Predictions of a model fitted to DFT for real and hypothetical materials (not simulated directly).

With an ML model of the study of adsorption in HSE06 (starting from r2SCAN+rVV10's structures), we obtain for the (010) Ti4MnGa7Al4 surface (Immm, orthorhombic) an E_ads of CO (HSE06) of -1.55 eV.

Calculations on the (010) surface of Mn5Co (Cmmm) with ML-RPBE yield a N adsorption energy (RPBE) of -1.52 eV.